# Values estimated by a neural network for materials that may not exist

(100) BaY(PO$_4$)$_2$ surface (C2/m), from the bulk band edges by ML-r²SCAN+U => EA 6.46 eV
glassy aluminum hafnium zirconium oxynitride (Hf/(Al+Hf+Zr) = 0.25, Zr/(Al+Hf+Zr) = 0.23, N/(N+O) = 0.21) by ML-r²SCAN+rVV10 (remark: a learned potential made the glass) => mean bond length ⟨d⟩ 1.996 Å